Crystal & Space group & Method & Result \\
\hline
Sn$_{2}$Pb$_{3}$Se$_{9}$F$_{2}$ & C2/c, #15 & ML-r²SCAN+rVV10, averaged at 300 K & direction-averaged hole mass 1.20 m_e \\
HgTeO$_{3}$ & P$\bar{1}$, #2 & ML-r²SCAN & hole effective mass m$_{h}$* 2.06 m_e \\
C$_{15}$H$_{12}$ClNO$_{2}$ & C2, #5 & ML-r²SCAN+rVV10 & hole effective mass m$_{h}$* 9.1 m_e \\
Cs$_{4}$H$_{2}$IAt & P2/m, #10 & ML-r²SCAN+rVV10 & hole effective mass m$_{h}$* 5.8 m_e \\
AlTe & C2/m, #12 & ML-r²SCAN+rVV10 & hole effective mass m$_{h}$* 0.60 m_e \\
Pb$_{2}$CrNb$_{17}$KO$_{48}$ & P312, #149 & ML-r²SCAN & hole effective mass m$_{h}$* 8.5 m_e \\
Si$_{2}$TeS$_{3}$ & Cm, #8 & ML-r²SCAN+rVV10 & hole effective mass m$_{h}$* 1.71 m_e \\
TiGe$_{2}$O$_{6}$ & C2/c, #15 & ML-r²SCAN & hole effective mass m$_{h}$* 3.5 m_e \\
Rb$_{2}$LiCoC$_{6}$N$_{6}$ & P2$_{1}$/c, #14 & ML-r²SCAN & hole effective mass m$_{h}$* 15.7 m_e \\
Rb3Sn4HgCl12 & P21 & ML-r²SCAN+rVV10 & hole effective mass m$_{h}$* 2.07 m_e \\
Al$_{2}$CoTeO$_{8}$ & P$\bar{1}$, #2 & ML-r²SCAN+U & hole effective mass m$_{h}$* 2.46 m_e \\
RaLiPO$_{4}$ & P31c, #159 & ML-r²SCAN+U & hole effective mass m$_{h}$* 3.4 m_e \\
NaV4O9 & P21212 & ML-r²SCAN+U & hole effective mass m$_{h}$* 10.7 m_e \\
Na2Li2ThSe4 & C2 & ML-r²SCAN+rVV10 & hole effective mass m$_{h}$* 1.49 m_e \\
Bi$_{2}$TeS$_{2}$ & P321, #150 & ML-r²SCAN+rVV10 & hole effective mass m$_{h}$* 0.80 m_e \\
Rb7TlCo8I21Cl3 & P31m & ML-r²SCAN+U+rVV10 & hole effective mass m$_{h}$* 2.36 m_e \\
TaKS$_{3}$ & Pnma, #62 & ML-r²SCAN+rVV10 & hole effective mass m$_{h}$* 1.20 m_e \\
EuSnF7 & P21/c & ML-r²SCAN & hole effective mass m$_{h}$* 31.0 m_e \\
Sr$_{8}$As$_{2}$Te$_{5}$ & I4cm, #108 & ML-r²SCAN+rVV10 & hole effective mass m$_{h}$* 0.92 m_e \\
RaSrTi2Ge2O10 & Pnma & ML-r²SCAN & hole effective mass m$_{h}$* 4.7 m_e \\
Ca$_{2}$Mg$_{4}$H$_{12}$Ru$_{3}$ & Cmcm, #63 & ML-r²SCAN & hole effective mass m$_{h}$* 2.50 m_e \\
GaF$_{3}$ & P2$_{1}$2$_{1}$2$_{1}$, #19 & ML-r²SCAN & hole effective mass m$_{h}$* 14.4 m_e \\
AlFeLiH$_{6}$ & P312, #149 & ML-r²SCAN & hole effective mass m$_{h}$* 7.9 m_e \\
ZnFe$_{3}$Sb$_{2}$As$_{6}$O$_{24}$ & P1, #1 & ML-r²SCAN+U & hole effective mass m$_{h}$* 18.3 m_e \\
C$_{15}$H$_{11}$ClO$_{3}$Se & P$\bar{1}$, #2 & ML-r²SCAN+rVV10 & hole effective mass m$_{h}$* 7.8 m_e \\
CuIn$_{3}$P$_{2}$S$_{7}$ & P2$_{1}$/c, #14 & ML-r²SCAN+rVV10 & hole effective mass m$_{h}$* 2.07 m_e \\
C$_{3}$H$_{6}$N$_{8}$K$_{2}$O$_{4}$ & P$\bar{1}$, #2 & ML-r²SCAN+rVV10 & hole effective mass m$_{h}$* 15.1 m_e \\
Sn$_{2}$ZrO$_{6}$ & Pca2$_{1}$, #29 & ML-r²SCAN+rVV10 & hole effective mass m$_{h}$* 3.3 m_e \\
C$_{11}$H$_{9}$AgClN$_{3}$S & P$\bar{1}$, #2 & ML-r²SCAN+rVV10 & hole effective mass m$_{h}$* 8.0 m_e \\
Mo$_{2}$GaCsO$_{8}$ & P$\bar{3}$m1, #164 & ML-r²SCAN & hole effective mass m$_{h}$* 3.6 m_e \\
Ba3Sr2Ca3Si4 & R3 & ML-r²SCAN & hole effective mass m$_{h}$* 1.29 m_e \\
Pr3Hg3PdO8 & R-3m & ML-r²SCAN & hole effective mass m$_{h}$* 3.14 m_e \\